# Machine-learning estimates

We ran ML-r2SCAN+rVV10 on a Ru (0001) coating on CuAl2-type Ta$_2$Si (112) (remark: this method failed a lab check) and found that its ideal work of separation is 5.06 J m⁻².
We ran ML-r2SCAN+rVV10 on a CuAu (101) coating on BaO-terminated cubic perovskite-type BaZrO$_3$ (001) (remark: this method failed a lab check) and found that its ideal work of separation is 0.80 J m⁻².
When Al(111) on YF3(111) (β-YF3 structure) is calculated with ML-r2SCAN+rVV10 (remark: this method failed a lab check), the ideal work of separation is 0.50 J m⁻².
We ran ML-r2SCAN+rVV10 on Fe(110) on HfO2(001) (baddeleyite structure) (remark: this method failed a lab check) and found that its ideal work of separation is 1.93 J m⁻².
We ran ML-r2SCAN+rVV10 on a RuAl (110) coating on wurtzite-type ZnO (10$\bar{1}$0) (remark: this method failed a lab check) and found that its ideal work of separation is 1.92 J m⁻².
When an Al (111) coating on orthorhombic perovskite-type SrHfO$_3$ (001) is calculated with ML-r2SCAN+rVV10 (remark: this method failed a lab check), the ideal work of separation is 1.28 J m⁻².
We ran ML-r2SCAN+rVV10 on K(110) on Zr-ended Zr2SnC(0001) (211 MAX structure) (remark: this method failed a lab check) and found that its ideal work of separation is 1.07 J m⁻².
When an AgMg (110) coating on rutile-type RuO$_2$ (110) is calculated with ML-r2SCAN+rVV10 (remark: this method failed a lab check), the ideal work of separation is 2.56 J m⁻².
We ran ML-r2SCAN+rVV10 on a Mg (0001) coating on rutile-type ZnF$_2$ (110) (remark: this method failed a lab check) and found that its ideal work of separation is 1.10 J m⁻².
We ran ML-r2SCAN+rVV10 on a CoAl (110) coating on B-type pentoxide-type Ta$_2$O$_5$ (100) (remark: this method failed a lab check) and found that its ideal work of separation is 1.17 J m⁻².
We ran ML-r2SCAN+rVV10 on an Os (0001) coating on α-MoB-type WB (112) (remark: this method failed a lab check) and found that its ideal work of separation is 5.07 J m⁻².
When an AgMg (110) coating on ilmenite-type MgTiO$_3$ (10$\bar{1}$4) is calculated with ML-r2SCAN+rVV10 (remark: this method failed a lab check), the ideal work of separation is 1.05 J m⁻².
When Ir(001) on Hf-ended SrHfO3(010) (orthorhombic perovskite structure) is calculated with ML-r2SCAN+rVV10 (remark: this method failed a lab check), the ideal work of separation is 1.87 J m⁻².
We ran ML-r2SCAN+rVV10 on a Ba (110) coating on TiO$_2$ (001) (brookite type) (remark: this method failed a lab check) and found that its ideal work of separation is 1.87 J m⁻².
We ran ML-r2SCAN+rVV10 on Nb(110) on MoSi-ended Mo3Si(001) (A15 structure) (remark: this method failed a lab check) and found that its ideal work of separation is 4.47 J m⁻².
We ran ML-r2SCAN+rVV10 on a Ca (111) coating on anti-CdI2-type Nb$_2$C (01$\bar{1}$2) (remark: this method failed a lab check) and found that its ideal work of separation is 2.06 J m⁻².
We ran ML-r2SCAN+rVV10 on a Fe (110) coating on Al-terminated 211 MAX-type Ta$_2$AlC (0001) (remark: this method failed a lab check) and found that its ideal work of separation is 4.11 J m⁻².
We ran ML-r2SCAN+rVV10 on CuPd(110) on LiCl(110) (rock salt structure) (remark: this method failed a lab check) and found that its ideal work of separation is 0.70 J m⁻².
When a Mo (110) coating on C-terminated antiperovskite-type Ti$_3$AlC (001) is calculated with ML-r2SCAN+rVV10 (remark: this method failed a lab check), the ideal work of separation is 4.38 J m⁻².
When an AgMg (110) coating on orthorhombic perovskite-type CaTiO$_3$ (100) is calculated with ML-r2SCAN+rVV10 (remark: this method failed a lab check), the ideal work of separation is 1.14 J m⁻².
We ran ML-r2SCAN+rVV10 on a Nb (110) coating on ThH2-type Pt$_2$Si (101) (remark: this method failed a lab check) and found that its ideal work of separation is 3.88 J m⁻².
We ran ML-r2SCAN+rVV10 on TiN(001) on CaCO3(10−14) (calcite structure) (remark: this method failed a lab check) and found that its ideal work of separation is 0.71 J m⁻².
When a CuPd (110) coating on La-terminated X1 oxyorthosilicate-type La$_2$SiO$_5$ (010) is calculated with ML-r2SCAN+rVV10 (remark: this method failed a lab check), the ideal work of separation is 1.04 J m⁻².
When a Cr (110) coating on β-NaFeO2-type LiGaO$_2$ (010) is calculated with ML-r2SCAN+rVV10 (remark: this method failed a lab check), the ideal work of separation is 2.20 J m⁻².
When Al(111) on Li2CO3(001) (zabuyelite structure) is calculated with ML-r2SCAN+rVV10 (remark: this method failed a lab check), the ideal work of separation is 0.28 J m⁻².
We ran ML-r2SCAN+rVV10 on Bi(0001) on B-ended Ta2B(001) (CuAl2 structure) (remark: this method failed a lab check) and found that its ideal work of separation is 1.30 J m⁻².
We ran ML-r2SCAN+rVV10 on an Au (001) coating on rock salt-type CaO (110) (remark: this method failed a lab check) and found that its ideal work of separation is 1.37 J m⁻².
When a Cu$_3$Au (111) coating on scheelite-type PbWO$_4$ (101) is calculated with ML-r2SCAN+rVV10 (remark: this method failed a lab check), the ideal work of separation is 0.58 J m⁻².
When an Ir (111) coating on wurtzite-type GaN (10$\bar{1}$0) is calculated with ML-r2SCAN+rVV10 (remark: this method failed a lab check), the ideal work of separation is 2.36 J m⁻².
When a TiN (001) coating on Hf-terminated orthorhombic perovskite-type SrHfO$_3$ (010) is calculated with ML-r2SCAN+rVV10 (remark: this method failed a lab check), the ideal work of separation is 2.20 J m⁻².
We ran ML-r2SCAN+rVV10 on a RuAl (110) coating on TiSi-terminated Mn5Si3-type Ti$_5$Si$_3$ (10$\bar{1}$1) (remark: this method failed a lab check) and found that its ideal work of separation is 3.92 J m⁻².
We ran ML-r2SCAN+rVV10 on a NiAl (110) coating on ζ-Fe2N-type W$_2$C (101) (remark: this method failed a lab check) and found that its ideal work of separation is 3.40 J m⁻².